# Predictions of a model fitted to DFT for known or invented materials (not calculations)

We ran ML-r2SCAN with HSE06 band edges on V on Al's site in Al2O3 (C2/m) (in the growth that favours it most) (remark: further charges may be stable) and found that its formation energy with Fermi level in mid gap is 0.47 eV. When a vacant Na site in Ca2Na3O6Ta (No. 70) (in the growth that favours it most) is calculated with ML-r2SCAN with HSE06 band edges (remark: further charges may be stable), the formation energy with Fermi level in mid gap is -0.05 eV. When Co in an interstitial position in As8S9 (No. 13) is calculated with an ML model of the study of a defect (r2SCAN+rVV10, against HSE06's band edges) (remark: further charges may be stable), the defect's formation energy in mid-gap, under the growth that favours it is 1.95 eV. When O on S's site in MgS (Fm-3m) (in the growth that favours it most) is calculated with ML-r2SCAN with HSE06 band edges (remark: further charges may be stable), the formation energy with Fermi level in mid gap is 1.32 eV. When a Ba dopant on an Ag site in AgGeO5Sb (No. 15) (in the growth that favours it most) is calculated with ML-r2SCAN with HSE06 band edges (remark: further charges may be stable), the formation energy with Fermi level in mid gap is 0.30 eV. We ran ML-r2SCAN with HSE06 band edges on a Sb dopant on a Sn site in BiC2F3O6Sn2 (No. 60) (in the growth that favours it most) (remark: further charges may be stable) and found that its formation energy with Fermi level in mid gap is 0.67 eV. We ran ML-r2SCAN with HSE06 band edges on a Ca dopant on a La site in LaO3Sc (No. 62) (in the growth that favours it most) (remark: further charges may be stable) and found that its formation energy with Fermi level in mid gap is -0.64 eV. We ran ML-r2SCAN with HSE06 band edges on a vanadium dopant on a Mo site in BaMoO4 (No. 88) (in the growth that favours it most) (remark: further charges may be stable) and found that its formation energy with Fermi level in mid gap is 1.01 eV. When Be in an interstitial position in Li2ScSe3TeY (No. 186) is calculated with an ML model of the study of a defect (r2SCAN, against HSE06's band edges) (remark: further charges may be stable), the defect's formation energy in mid-gap, under the growth that favours it is 0.75 eV. We ran ML-r2SCAN with HSE06 band edges on interstitial H in Zr2Pt2GaBi (I-42d) (in the growth that favours it most) (remark: further charges may be stable) and found that its formation energy with Fermi level in mid gap is 1.26 eV. We ran ML-r2SCAN+rVV10 with HSE06 band edges on N on S's site in Cu2In2Te3S (C2) (in the growth that favours it most) (remark: further charges may be stable) and found that its formation energy with Fermi level in mid gap is 2.28 eV. We ran an ML model of the study of a defect (r2SCAN, against HSE06's band edges) on interstitial H in PdSe (P42/mbc) (remark: further charges may be stable) and found that its defect's formation energy in mid-gap, under the growth that favours it is 0.48 eV.